Output of a DFT surrogate:

We ran ML-HSEsol on Al₃As₅SnZn in #21 and found that its formation energy is -0.45 eV per atom.

When Ga₆Ho₂Mg₃Sr₉ in #166 is calculated with ML-DFT (r2SCAN), the formation energy is -0.31 eV per atom.

We ran ML-r2SCAN+U on NiO₂₄P₆V₄ in #2 and found that its formation energy is -2.42 eV per atom.

When Mg₂N₃Nb in #70 is calculated with ML-DFT (r2SCAN), the formation energy is -1.24 eV per atom.

When CoCuSiSn2GeTe14 in I-4m2 is calculated with ML-DFT (r2SCAN), the formation energy is -0.07 eV per atom.

When Cu₂Ga₆MgPd₆Sm₃ in #156 is calculated with ML-DFT (r2SCAN), the formation energy is -0.71 eV per atom.

We ran ML-DFT (r2SCAN) on Bi₃Na₄S₈Se in #166 and found that its formation energy is -0.71 eV per atom.

When Ca3Zn4Si4 in Immm is calculated with ML-DFT (r2SCAN), the formation energy is -0.44 eV per atom.

We ran ML-DFT (r2SCAN) on AlSc₅ in #187 and found that its formation energy is -0.14 eV per atom.

When FeIr₃Sb₄ in #3 is calculated with ML-DFT (r2SCAN), the formation energy is -0.15 eV per atom.

We ran ML-DFT (r2SCAN) on GaInSb₃ in #107 and found that its formation energy is 0.04 eV per atom.

We ran ML-DFT (r2SCAN) on Rb₄S₄Sn in #194 and found that its formation energy is -1.21 eV per atom.

We ran ML-DFT (r2SCAN) on Ag₄Fe₆Ni₆Pt₅Zn₉ in #164 and found that its formation energy is -0.19 eV per atom.

We ran ML-DFT (r2SCAN) on LiTe₆Ti₃ in #162 and found that its formation energy is -0.89 eV per atom.

We ran ML-DFT (r2SCAN) on GaHfS₄ in #1 and found that its formation energy is -1.15 eV per atom.

When CaCr₁₆O₄₄ in #148 is calculated with ML-DFT (r2SCAN), the formation energy is -1.91 eV per atom.

When As₄Hf₃Pr in #156 is calculated with ML-DFT (r2SCAN), the formation energy is -1.26 eV per atom.

When O₃TmY in #62 is calculated with ML-hybrid DFT (HSE06), the formation energy is -3.68 eV per atom.

We ran ML-r2SCAN+rVV10 on Pb₃Te₄ in #166 and found that its formation energy is -0.26 eV per atom.

We ran ML-DFT (r2SCAN) on Pd₅S₂ScZn in #119 and found that its formation energy is -0.72 eV per atom.

We ran ML-r2SCAN+rVV10 on FLaSe₂ in #6 and found that its formation energy is -2.49 eV per atom.

We ran ML-DFT (r2SCAN) on CaCr₇Fe₁₀Zr₇ in #47 and found that its formation energy is 0.06 eV per atom.

We ran ML-DFT (r2SCAN) on AtCa₆N₇Sr₅ in #14 and found that its formation energy is -0.89 eV per atom.

When Ca₂Cs₃F₉Ni in #164 is calculated with ML-DFT (r2SCAN), the formation energy is -3.38 eV per atom.